crystal  symmetry  case  method  remark  result
Pt₅Ga₂Al  Pbam, no. 55  Al and Pt on each other's sites, charge: 0  ML-DFT-r2SCAN  -  energy to exchange two nearby atoms 1.28 eV
crystalline Nb₃TiC₄–hafnium oxide interface  -  -  ML-DFT-r2SCAN  a learned potential made the glass  unrelaxed work of separation 1.55 J/m²
BL ZrPS₃  -  -  ML-r2SCAN+rVV10  this method failed a lab check  work of separation 0.258 J/m²
Sr4SnSb4  P42/nmc  -  ML-r2SCAN+rVV10  -  hole mass 0.61 m_e
MgSiTe₃  C2/m, no. 12  (0 0 1) surface  ML-r2SCAN+rVV10  -  ionization potential 5.47 eV
HfGe3O8  Immm  (011) surface  an ML model of the study of adsorption in HSE06+D4 (starting from r2SCAN's structures)  -  adsorption energy of H by HSE06+D4 0.33 eV
SrGd₁₁Y₅ZrB₂O₃₀  P1̄, no. 2  -  ML-DFT-r2SCAN  -  mean electron effective mass 5.4 electron masses
PdAl₇W₁₂O₄₈  P1, no. 1  -  ML-DFT-r2SCAN  -  bulk modulus 36.5 GPa
As₀.₈₁Sb₀.₁₄Ga₀.₀₅ glass  -  -  an ML model of a learned potential  -  density 4.96 g/cm³
BaAgSeF  P4/nmm, no. 129  Sr_Ag, in the growth that favours it most  ML-r2SCAN with HSE06 band edges  further charges may be stable  formation energy with Fermi level in mid gap 2.11 eV
lead hafnate/LaIn₀.₅Sc₀.₅O₃ heterojunction grown on SrSnO₃(001)  -  -  an ML model of a dielectric-dependent hybrid+SOC  this method failed a lab check  hole barrier from the first layer into the second 0.85 eV
CaYScO₄  Pnma, no. 62  -  ML-r2SCAN+U  -  predicted band gap 4.08 eV
InGa₂N₃  Pna2₁, no. 33  Ga and N on each other's sites, charge: 0  ML-r2SCAN+rVV10  -  energy to exchange two nearby atoms 10.15 eV
Si₀.₅₂Al₀.₃₇B₀.₁₁O₁.₇₆ glass  -  -  ML-r2SCAN+rVV10  a learned potential made the glass  Young's modulus 75 GPa
YRh2 on GaN(000-1)  -  -  ML-r2SCAN with HSE06 band edges  this method failed a lab check  electron barrier 0.25 eV
Cs2PdAu  Cmcm  (110) surface  ML-DFT-r2SCAN  -  surface energy 0.18 J/m²
NaLa₂VTe₂P₂S₁₄  P6₃/mcm, no. 193  -  ML-r2SCAN+rVV10  -  predicted band gap 0.90 eV
Mn₃O₄  P4₂/mbc, no. 135  (1 1 0) surface, from the bulk band edges  ML-DFT-r2SCAN  -  ionization potential 4.99 eV
PuS2  P63mc  -  ML-r2SCAN+rVV10  -  bulk modulus 64 GPa
CsBi(NH2)4  P4/n  -  ML-r2SCAN and r2SCAN+rVV10  -  electronic permittivity 3.34
Zr₀.₃₇Se₀.₃As₀.₂₃In₀.₁ glass  -  -  ML-DFT-r2SCAN  a learned potential made the glass  static dielectric constant 23.0
WHfO₄  Pnnm, no. 58  -  ML-r2SCAN+U  -  mean electron effective mass 1.72 electron masses
Rb₄TiO₄  P2₁/c, no. 14  -  ML-DFT-r2SCAN  -  formation energy -2.20 eV per atom
ordered ZnSe₀.₅S₀.₅  P4̄m2, no. 115  S_Zn  ML-r2SCAN+rVV10 with HSE06 band edges  further charges may be stable  transition level above valence band (0/-1) 1.71 eV